Estimates for ideal, clean interfaces

## Mn2Au (001) (I4/mmm)/MnF2 (101) (P4_2/mnm) junction
ML-r2SCAN+rVV10 results
remark: this method failed a lab check: work of separation
separation work: 1.34 J m⁻²

## B-type pentoxide-structured Ta2O5 (110)–Pt3Sn (111) interface
ML-r2SCAN+rVV10 results
remark: this method failed a lab check: a work of adhesion's change between two substrates
ideal work of separation (W_sep): 1.05 J m⁻²

## rock salt-structured HfC (110)–Cr (110) interface
ML-r2SCAN+rVV10 results
remark: this method has passed no lab check, and failed one on pairs that react
ideal work of separation (W_sep): 4.77 J m⁻²

## Cr3Si (100) (Pm-3n)/NbB2 (10-11) (P6/mmm) junction
ML-r2SCAN+rVV10 results
separation work: 4.35 J m⁻²

## Ba3Nb2O8 (0001) (R-3m)/RbTmO2 (0001) (R-3m) junction
ML-r2SCAN+rVV10 results
separation work: 0.79 J m⁻²

## PdSi (111) (Pnma)/NbGe2 (10-10) (P6_222) junction
ML-r2SCAN+rVV10 results
separation work: 2.61 J m⁻²

## calcite-structured CaCO3 (10−14)–Y (0001) interface
ML-r2SCAN+rVV10 results
remark: this method failed a lab check: a work of adhesion's change between two substrates
ideal work of separation (W_sep): 1 J m⁻²

## Pd20Te7 (11-20) (R-3)/Zr3O (10-11) (R-3c) junction
ML-r2SCAN+rVV10 results
separation work: 3.66 J m⁻²

## LaRh (010) (Cmcm)/InP (100) (F-43m) junction
ML-r2SCAN+rVV10 results
remark: this method failed a lab check: work of separation
separation work: 2.83 J m⁻²

## BiNbO4 (110) (Pnna)/Te3SeO8 (001) (P-1) junction
ML-r2SCAN+rVV10 results
separation work: 0.5 J m⁻²

## P6/mmm YGa2(0001) on Pm-3m TmIn3(111)
ML-r2SCAN+rVV10 results
separation work: 2.11 J m⁻²

## Co2Si (001) (Pnma)/Ag (111) (Fm-3m) junction
ML-r2SCAN+rVV10 results
separation work: 2.56 J m⁻²

## ZnAl2Se4 (100) (I-4)/KF (100) (Fm-3m) junction
ML-r2SCAN+rVV10 results
separation work: 0.17 J m⁻²

## VN (100) (Fm-3m)/TaN (11-20) (P-6m2) junction
ML-r2SCAN+rVV10 results
separation work: 3.49 J m⁻²

## Pnma Ru2Si(010) on Pm-3m AuZn(110)
ML-r2SCAN+rVV10 results
separation work: 3.4 J m⁻²

## Ir3Si (110) (I4/mcm)/SnS2 (0001) (P-3m1) junction
ML-r2SCAN+rVV10 results
remark: this method failed a lab check: work of separation
separation work: 1.9 J m⁻²

## LiRhO2 (10-14) (R-3m)/Ba2ZnO3 (001) (C2/c) junction
ML-r2SCAN+rVV10 results
separation work: 1.24 J m⁻²

## YAg (111) (Pm-3m)/HfB2 (10-11) (P6/mmm) junction
ML-r2SCAN+rVV10 results
separation work: 2.78 J m⁻²

## WB2 (0001) (P6_3/mmc)/CuInO2 (01-12) (R-3m) junction
ML-r2SCAN+rVV10 results
remark: this method failed a lab check: work of separation
separation work: 2.66 J m⁻²

## YSi (010) (Cmcm)/ThN (110) (Fm-3m) junction
ML-r2SCAN+rVV10 results
separation work: 1.92 J m⁻²

## Ta4AlC3 (0001) (P6_3/mmc)/Ga4GeO8 (201) (C2/m) junction
ML-r2SCAN+rVV10 results
remark: this method failed a lab check: work of separation
separation work: 3.24 J m⁻²

## RuGe (100) (P2_13)/Na4OI2 (001) (I4/mmm) junction
ML-r2SCAN+rVV10 results
separation work: 0.84 J m⁻²

## CrB4 (101) (Pnnm)/Ga2AsP (100) (P-4m2) [zincblende (110)] junction
ML-r2SCAN+rVV10 results
remark: this method failed a lab check: work of separation
separation work: 1.73 J m⁻²

## Ti-terminated 312 MAX-structured Ti3AlC2 (0001)–Co (0001) interface
ML-r2SCAN+rVV10 results
remark: this method has passed no lab check, and failed one on pairs that react
ideal work of separation (W_sep): 4.84 J m⁻²

## Ca4Bi2O (001) (I4/mmm)/SrGd2O4 (001) (Pnma) junction
ML-r2SCAN+rVV10 results
separation work: 0.74 J m⁻²

## PdCoO2 (0001) (R-3m)/AgAlTe2 (110) (I-42d) junction
ML-r2SCAN+rVV10 results
remark: this method failed a lab check: work of separation
separation work: 2.54 J m⁻²

## Ir3Si4 (100) (Pnma)/Na (110) (Im-3m) junction
ML-r2SCAN+rVV10 results
separation work: 1.51 J m⁻²

## P63/m Nb3S4(10-10) on P4/mmm MnPt(110)
ML-r2SCAN+rVV10 results
separation work: 1.82 J m⁻²

## P42/nmc Nb4O5(100) on P42/mnm Bi2MgO6(100)
ML-r2SCAN+rVV10 results
remark: this method failed a lab check: work of separation
separation work: 5.38 J m⁻²

## PbS (100) (Fm-3m)/Ba2In2O5 (100) (Ima2) junction
ML-r2SCAN+rVV10 results
separation work: 0.97 J m⁻²

## Pm-3m VRh3(100) on Pnma SrCO3(101)
ML-r2SCAN+rVV10 results
remark: this method failed a lab check: work of separation
separation work: 0.98 J m⁻²

## P21212 Pd7Se4(110) on P63/mmc Ta2AlC(0001)
ML-r2SCAN+rVV10 results
separation work: 4.07 J m⁻²